Wherever a method is named below, the value is a machine-learned estimate of what it would give, not a calculation or measurement. Some random noise has been added.

The binding energy (positive if they attract) (between neutral defects) for C_i-Na_Ge in zinc-blende Si0.5Ge0.5 (ordered alloy), according to ML-HSE06, is 3.2 eV.
Q: What is the ML-HSE06 interstitial-to-cluster binding energy for one Pt atom in an interstitial position attached to a complex of one vacancy and four Bi on adjoining lattice sites in diamond-cubic Ge (Fd-3m) (remark: all defects neutral)? A: about 0.85 eV.
Going by ML-r2SCAN, the interface segregation energy for BaGe on Si(111) with an interstitial vanadium atom at the interface (remark: an idealized interface) should be -1.4 eV.
[ML-r2SCAN] The segregation energy (minimum dopant energy over interface sites minus its energy within the semiconductor) for substitutional P in the interfacial region of Nb5Si3/SiGe(100) (remark: an idealized interface) is about -1.3 eV.
The entry for the Ti5Ge3/Ge(100) heterointerface hosting the In-on-Ge substitution (remark: an idealized interface) records the ML-r2SCAN best-site segregation energy as -1.2 eV.
In this work, the work of separation (relaxed, with the impurity staying on whichever surface gives the lower energy) for the interface between W(110) and SiO2(101) (α-cristobalite type) containing an amount of Cl equivalent to 1/4 ML (remark: this method failed a lab check: a work of adhesion's change between two substrates) at the ML-r2SCAN+rVV10 level is 0.4 J m⁻².
What does ML-HSE06 give for the binding energy Eb (isolated defects minus complex) for neutral pair from neutral constituents of interstitial Mn next to interstitial Sc in zinc-blende SiGe (F-43m, an ordered alloy)? 1.33 eV.
For a sulfur–zirconium defect pair (S_i–Zr_Si) in diamond cubic silicon (Fd-3m), the ML-HSE06 association energy (neutral defects, isolated defects minus complex) is about 2.2 eV.
Using ML-HSE06, we find that the trap binding energy (last interstitial only, all species neutral, positive if trapped) for a dopant-vacancy complex of composition C4V in Ge (germanium) after capturing the Cr interstitial is about 3.3 eV.
With the ML-r2SCAN functional, the interface segregation energy (referenced to the dopant inside the semiconductor, negative if the best interface site attracts it) for interstitial Al placed at the Mo-on-Si(110) interface (remark: an idealized interface) works out to -2.6 eV.
Checked the ML-r2SCAN best-site segregation energy for substitutional Bi on the Ge site in the interfacial region of VGe2/Ge(110) (remark: an idealized interface) and got -1.1 eV.
ML-r2SCAN predicts the dopant segregation energy (positive if the dopant prefers the semiconductor interior to every interface site) for an interstitial O atom at the interface of Si(110) with an overlayer of Zr5Ge3 (remark: an idealized interface) to be about -0.7 eV.
Going by ML-HSE06, the binding energy of the complex (energy released on pairing) for neutral pair from neutral constituents for the Sc-Al pair (Scᵢ–Al_Ge) in zinc-blende SiGe (chemically ordered alloy) should be 1.81 eV.
We consider the complex formed by P substituting for Al and interstitial Cl in B3 AlAs, for which the ML-HSE06 binding energy (energy released on pairing) for neutral defects is 1.5 eV.
